Machine-learning estimates for known or invented materials.

ML-DFT-r2SCAN gives strontium selenate (SrSeO₄) (space group I4₁/a) an electron effective mass along [001] of 0.6 m₀.
ML-r²SCAN+rVV10 predicts that Se₅I₂O₁₈ (space group C2/c) has an electron effective mass along [001] of 2.0 m₀.
ML-r²SCAN+rVV10 predicts that AgAl3P2Te2 (space group P-4m2) has an electron effective mass along [001] of 1.0 m₀.
ML-r²SCAN+rVV10 gives C₂₄H₂₂CuN₄O₁₀S₂ (space group P1̄) an electron effective mass along [001] of 9 m₀.
ML-DFT-r2SCAN predicts that CaB₂C₂ (space group Cmce) has an electron effective mass along [001] of 0.8 m₀.
ML-DFT-r2SCAN predicts that Pb2AlPaO6 (space group R3) has an electron effective mass along [001] of 8 m₀.
ML-r²SCAN+rVV10 gives CsNa₂PS₄ (space group I4̄2m) an electron effective mass along [001] of 0.7 m₀.
ML-DFT-r2SCAN gives GeF4 (space group I41/amd) an electron effective mass along [001] of 0.6 m₀.
ML-r²SCAN+rVV10 gives CsPrTeBr₂ (space group I4/mmm) an electron effective mass along [001] of 1.0 m₀.
ML-DFT-r2SCAN predicts that Ag₂InGaSe₄ (space group I4̄) has an electron effective mass along [001] of 0.09 m₀.
ML-r²SCAN+rVV10 predicts that SrHg3Sb8O16 (space group I-4) has an electron effective mass along [001] of 2.6 m₀.
ML-r²SCAN+rVV10 gives BaLu₂Se₄ (space group Pnma) an electron effective mass along [001] of 0.6 m₀.
ML-DFT-r2SCAN gives GdAuO (space group P4/nmm) an electron effective mass along [001] of 1.7 m₀.
ML-r²SCAN+rVV10 gives CsMg₂Be₂AuS₆ (space group P3m1) an electron effective mass along [001] of 2.8 m₀.
ML-DFT-r2SCAN predicts that Cs3Li2Ga5AsH17 (space group P3221) has an electron effective mass along [001] of 0.7 m₀.
ML-DFT-r2SCAN gives Cs₇Ac₂Np₄B₄O₂₄ (space group P3̄m1) an electron effective mass along [001] of 13 m₀.
ML-r²SCAN+rVV10 predicts that Sr₂HgZn₂Te₅ (space group I4̄m2) has an electron effective mass along [001] of 0.27 m₀.
ML-DFT-r2SCAN predicts that KIn(SeO₃)₂ (space group Pnma) has an electron effective mass along [001] of 0.9 m₀.
ML-DFT-r2SCAN predicts that Ag₆Se₂ICl (space group P1̄) has an electron effective mass along [001] of 0.21 m₀.
ML-r²SCAN+rVV10 predicts that RbBaUS₄ (space group I4mm) has an electron effective mass along [001] of 17 m₀.
ML-DFT-r2SCAN gives TlFe₂F₇ (space group Cmmm) an electron effective mass along [001] of 17 m₀.
ML-r²SCAN+rVV10 gives KHgInCl₆ (space group P312) an electron effective mass along [001] of 0.9 m₀.
ML-DFT-r2SCAN predicts that Li₃Au₃PdO₈ (space group R3̄m) has an electron effective mass along [001] of 1.1 m₀.
ML-DFT-r2SCAN predicts that Cu4ZrP10 (space group R3m) has an electron effective mass along [001] of 0.3 m₀.
ML-DFT-r2SCAN gives SrMnSe₂O₆ (space group R3̄) an electron effective mass along [001] of 5 m₀.
ML-r²SCAN+rVV10 gives BiCuS3 (space group Pnma) an electron effective mass along [001] of 2.1 m₀.
ML-DFT-r2SCAN gives Na₁₀O₃I₄ (space group I4/mmm) an electron effective mass along [001] of 0.3 m₀.
ML-r²SCAN+rVV10 predicts that Tl₃V₂Cl₉ (space group P6₃/mmc) has an electron effective mass along [001] of 12 m₀.
ML-DFT-r2SCAN gives Ag₂(NO₃)Cl (space group Pnma) an electron effective mass along [001] of 2.7 m₀.
ML-DFT-r2SCAN predicts that RbAgBiF₅ (space group Pmc2₁) has an electron effective mass along [001] of 1.2 m₀.
ML-DFT-r2SCAN gives AgFeS₂O₈ (space group P4/ncc) an electron effective mass along [001] of 29 m₀.
ML-DFT-r2SCAN gives Sr₆HfSi₃O₁₄ (space group Pmc2₁) an electron effective mass along [001] of 0.5 m₀.